Estimates from a network trained on simulations for known or invented materials.

| formula | theory | remark | Young's modulus [GPa] |
|---|---|---|---|
| glassy chromium-germanium-tellurium (12 at.% Cr, 50 at.% Ge and 38 at.% Te) | ML-r2SCAN+rVV10 | a learned potential made the glass | 39.2 |